Ag (space group P63/mmc, no. 194), dilute Ga solute by ML-DFT (r2SCAN) → solution enthalpy referenced to the pure solute element -0.06 eV